Within ML-r²SCAN+rVV10, MnIn16Ga18SiAs36 [Pm] is found to have a hole mass of 0.60 m_e. C20H18N2O8 [P-1] was studied in ML-r²SCAN+rVV10, where its hole mass equals 7.8 m_e. Within ML-r²SCAN+U, monoclinic Al3MoH6RuCO12 [C2] is found to have a hole mass of 12.8 m_e. Within ML-r²SCAN, cubic MgRa4Am3O12 [Im-3m] is found to have a hole mass of 2.65 m_e. Within ML-r²SCAN+rVV10, orthorhombic BaZnSnAs2 [Cmc21] is found to have a hole mass of 0.49 m_e. triclinic C30H16CuN6O2 [P-1] was studied in ML-r²SCAN+rVV10, where its hole mass equals 7.7 m_e. Within ML-r²SCAN+U+rVV10, triclinic K3RbTl8V4Br24 [P1] is found to have a hole mass of 7.9 m_e. monoclinic Cs4AlF7 [C2/m] was studied in ML-r²SCAN, where its hole mass equals 13.1 m_e. Within ML-r²SCAN+rVV10, tetragonal SrMnS2 [P4/nmm] is found to have a hole mass of 1.55 m_e. Within ML-r²SCAN+U, orthorhombic CaMo2O4 [Pmmn] is found to have a hole mass of 4.8 m_e. Within ML-r²SCAN, monoclinic Cs2LiCr(GeN)6 [P21/c] is found to have a hole mass of 2.86 m_e. Within ML-r²SCAN, cubic K2U2Hg4Se3S7 [P-43m] is found to have a hole mass of 3.6 m_e. orthorhombic Cd3BeTe4 [Pmn21] was studied in ML-r²SCAN+rVV10, without spin-orbit coupling, averaged at 300 K, over all directions, where its mean hole mass equals 0.61 mₑ. tetragonal Pb3Yb2O5Cl2 [I4/mmm] was studied in ML-r²SCAN, where its hole mass equals 2.25 m_e. orthorhombic PdSiS [Pca21] was studied in ML-r²SCAN, where its hole mass equals 0.44 m_e. Within ML-r²SCAN, trigonal ScAl3SiC4 [P3m1] is found to have a hole mass of 0.93 m_e. Within ML-r²SCAN, CaZn4O5 [P3m1] is found to have a hole mass of 2.93 m_e. triclinic GaSbO4·H2O [P-1] was studied in ML-r²SCAN, where its hole mass equals 4.6 m_e. Within ML-r²SCAN+rVV10, tetragonal K3Cd2Cl7 [I4/mmm] is found to have a hole mass of 1.84 m_e. Within ML-r²SCAN, orthorhombic Cs2CdO2 [Pbcn] is found to have a hole mass of 6.3 m_e. CuU3O10 [P-1] was studied in ML-r²SCAN+rVV10, where its hole mass equals 5.9 m_e. Within ML-r²SCAN+rVV10, K3GaTe3 [P21/c] is found to have a hole mass of 2.37 m_e. triclinic C8H10N2OS [P-1] was studied in ML-r²SCAN+rVV10, where its hole mass equals 7.3 m_e. trigonal Ca2U3Ni2O10 [P3] was studied in ML-r²SCAN+U, where its hole mass equals 16.7 m_e. Within ML-r²SCAN+rVV10, monoclinic KLiTlBi [Cc] is found to have a hole mass of 0.34 m_e. monoclinic Rb5MnMo2O12 [Pm] was studied in ML-r²SCAN+U, where its hole mass equals 18.2 m_e. Within ML-r²SCAN, Rb2Ga3(As3O10)(AsO4)2 [C2/c] is found to have a hole mass of 11.8 m_e. Within ML-r²SCAN, triclinic Na2Li2Be2Cl7F [P-1] is found to have a hole mass of 5.7 m_e. Within ML-r²SCAN+U, triclinic LiHf4O10 [P1] is found to have a hole mass of 4.7 m_e. Ca6ThO8 [Fm-3m] was studied in ML-r²SCAN, where its hole mass equals 2.77 m_e. Within ML-r²SCAN, monoclinic RaGaSbO5 [C2/c] is found to have a hole mass of 3.21 m_e. Within ML-r²SCAN+U, trigonal NiSnTeO6 [P-31c] is found to have a hole mass of 6.3 m_e.